In place of calculations or measurements, all entries below give a machine-learned model's estimate of what the named method would yield. Some random noise has been added.

As for substitutional Sn on the Ge site adjacent to Al in an interstitial position (Sn_Ge–Alᵢ) in zinc-blende SiGe (modeled as an ordered alloy), the E_bind (neutral pair from neutral constituents, positive means attraction) with ML-HSE comes out at 0.4 eV.
ML-HSE predicts the complex binding energy (positive means attraction) for neutral pair from neutral constituents for interstitial titanium complexed with strontium on a lattice site (Ti_i–Sr_Si) in Si-I to be 2.60 eV.
Within ML-HSE, the binding energy of the complex (energy released on pairing) for neutral defects for Co on Si's site next to La on Ge's site in zinc-blende SiGe (F-43m, an ordered alloy) comes to about 1.6 eV.
What does ML-HSE give for the interstitial binding energy (relative to the existing neutral cluster and a distant neutral interstitial, positive if bound) of a vacancy whose nearest neighbours include one In in germanium with Li at an interstitial site attached? 1.4 eV.
Q: What is the ML-HSE E_bind (neutral defects, positive if bound) for Li at an interstitial site adjacent to N at a substitutional site in Ge? A: about 0.8 eV.
ML-HSE puts the binding energy (positive if they attract) (between neutral defects) for the (Y_{Ge} + Fe_{i}) complex in zinc-blende Si0.5Ge0.5 (F-43m, long-range-ordered alloy) at 2.3 eV.
The ML-r2SCAN+rVV10 result for the interfacial work of separation of Sc (0001)/B-terminated ZrB2 (0001) (aluminium diboride type) with 1.6e14 Zr atoms per square centimetre between film and substrate (remark: this method has passed no lab check, and failed one on pairs that react) is 6.8 J m-2.
For reference, the ML-HSE trap binding energy (last interstitial only, all species neutral, positive if trapped) for the defect in diamond-cubic Ge made by adding one Au atom in an interstitial position to a monovacancy with three Bi substituted in its first shell is 2.3 eV.
We consider the As-on-Si substitution at an interface site in the Hf5Ga3 (relaxed from COD 1523286)/SiGe (001) stack (remark: an idealized interface), for which the ML-r²SCAN solute segregation energy (energy with the dopant at its preferred interface site less that with it in the semiconductor) is about -1.6 eV.
